Crystal, Symmetry, System, Functional, Remark, Result
Y₃Ta₂Ti₁₃Nb₁₂, Pmm2, -, ML-DFT-r2SCAN, without LO-TO splitting, highest Γ-point phonon frequency 275 cm-1
AgSnO(AsO4), C2/c, -, ML-DFT-r2SCAN, without LO-TO splitting, highest Γ-point phonon frequency 867 cm-1
CoAlTa₂O₈, Immm, -, ML-r²SCAN+U, without LO-TO splitting, highest Γ-point phonon frequency 895 cm-1
Ba₃MnTa₂O₉(101̄0), P3̄m1, -, ML-DFT-r2SCAN, -, IP 3.64 eV
CaNb₂In₃(112̄1), P6/mmm, -, ML-r²SCAN+rVV10, -, surface energy per unit area 1.38 J/m²
Li₃BaHoO₄, Pc, -, "ML-r²SCAN, without spin-orbit coupling, over all directions", -, conduction-band effective mass 0.98 mₑ
CsY₂CuSe₄, Cmcm, at T = 300 K, ML-r²SCAN+rVV10, -, phonon thermal conductivity of the isotopically pure crystal 2.50 W/m·K
GaSc₂IrO₈, Cmmm, -, ML-DFT-r2SCAN, without LO-TO splitting, highest Γ-point phonon frequency 787 cm-1
La₅YGa₆, Cmmm, -, ML-DFT-r2SCAN, -, Drude plasma energy ħΩ_p 3.25 eV
Ni alloyed with Ca (T = 800 K), -, -, ML-DFT-r2SCAN, -, ΔG_seg at grain boundaries -1.59 eV
"AgNbO₃/K₀.₅Na₀.₅TaO₃, strained to SrTiO₃ (001)", -, -, an ML model of a dielectric-dependent hybrid+SOC, this method failed a lab check, E_v(AgNbO₃) - E_v(K₀.₅Na₀.₅TaO₃) 1.08 eV
monolayer SnSe₂ supported on Td-WTe₂, -, -, ML-r²SCAN+rVV10 with HSE06 band edges, this method failed a lab check, Schottky barrier height for electrons 0.21 eV
C16H14N2O5, P-1, -, ML-DFT-r2SCAN, -, effective mass (holes) 9.9 mₑ
NaLaI₄(111), P2/c, -, ML-DFT-r2SCAN, -, surface energy per unit area 0.12 J/m²
monolayer arsenene supported on NiSi₂ (110), -, -, ML-r²SCAN+rVV10, -, unrelaxed work of separation W_sep 0.63 J/m²
Al2WO6, P42/mnm, "(100) surface, from the bulk band edges", ML-r²SCAN+U, -, IP 8.47 eV
hexagonal ScSe (0001) covered by W (110) (Im3̄m), -, -, ML-r²SCAN+rVV10 with HSE06 band edges, this method failed a lab check, Schottky barrier height for electrons 0.83 eV
Rb₃OsH₇, P4₂/mnm, -, ML-DFT-r2SCAN, -, enthalpy of formation -0.32 eV/atom
tetragonal HgCdTe₂ (001) [zincblende (100)] grown on trigonal Hf₂N₂S (011̄1), -, -, ML-r²SCAN+rVV10 with HSE06 band edges, -, E_v(HgCdTe₂) - E_v(Hf₂N₂S) 0.47 eV
Ti3Ga2N2, I4/mmm, (301) surface, ML-DFT-r2SCAN, -, work function Φ 3.68 eV
Co₂As₂O₅, P1̄, -, ML-r²SCAN+U, -, shear modulus G 25.1 GPa
NiGa2S4, Fd-3m, "Ni and Ga on each other's sites, charge: 0", ML-DFT-r2SCAN, -, energy cost of swapping two nearby atoms 0.45 eV
cubic RuSi (110) grown on tetragonal BaS₃ (101), -, -, ML-r²SCAN+rVV10 with HSE06 band edges, -, E_v(RuSi) - E_v(BaS₃) 1.01 eV
In3AsS3, Pmn21, (100) surface, an ML model of the study of adsorption in HSE06 (starting from r²SCAN+rVV10's structures), -, E_ads of CO (HSE06) -0.31 eV